Predictions of a model fitted to DFT for possibly hypothetical materials (not first-principles results):

We ran ML-r2SCAN on the (101) surface of GaGe2Si4As in I-4 (from the bulk band edges) and found that its ionization energy is 4.89 eV.

When the Cs2S (331) surface in Fm-3m, No. 225 (from the bulk band edges) is calculated with ML-r²SCAN+rVV10, the ionization energy is 3.05 eV.

We ran ML-HSE06 on the Mn2FeSO6 (100) surface in Cm, No. 8 (from the bulk band edges) and found that its ionization energy is 5.96 eV.

We ran ML-HSE06 on the SiH6C6N3O4 (010) surface in Cm, No. 8 (from the bulk band edges) and found that its ionization energy is 7.40 eV.

We ran ML-HSE06 on the Ba3Zn14Cu2Ge18N36 (010) surface in P-1, No. 2 (from the bulk band edges) and found that its ionization energy is 5.10 eV.

When the Sr5GeSe6 (131) surface in C2/m, No. 12 (from the bulk band edges) is calculated with ML-HSE06, the ionization energy is 4.91 eV.

When the Ba8GeMo7O32 (100) surface in P2, No. 3 (from the bulk band edges) is calculated with ML-HSE06, the ionization energy is 7.33 eV.

When the (041) surface of CsYZnO3 in Cmcm (from the bulk band edges) is calculated with ML-r2SCAN, the ionization energy is 4.48 eV.

We ran ML-HSE06 on the (11-2) surface of C14H16CdN2O6S in C2/c (from the bulk band edges) and found that its ionization energy is 6.71 eV.

We ran ML-r²SCAN+rVV10 on the CsLiCa3Mg3H10O8 (01-1) surface in P-1, No. 2 (from the bulk band edges) and found that its ionization energy is 4.77 eV.

We ran ML-r²SCAN+rVV10 on the (010) surface of C9H10SnIO12 in P-1 (from the bulk band edges) and found that its ionization energy is 6.07 eV.

We ran ML-HSE06 on the SrBe6Si3Se14 (100) surface in I4/mcm, No. 140 (from the bulk band edges) and found that its ionization energy is 6.33 eV.

We ran ML-r²SCAN+rVV10 on the Y6RuCl10 (011) surface in P-1, No. 2 (from the bulk band edges) and found that its ionization energy is 3.94 eV.

We ran ML-HSE06 on the TlLiHfS3 (011) surface in Cmcm, No. 63 (from the bulk band edges) and found that its ionization energy is 5.91 eV.

When the (10-1) surface of Rb2YPuSe4 in P2/m (from the bulk band edges) is calculated with ML-r²SCAN+rVV10, the ionization energy is 3.88 eV.

When the La2HgS4 (111) surface in C2/m, No. 12 (from the bulk band edges) is calculated with ML-r²SCAN+rVV10, the ionization energy is 5.77 eV.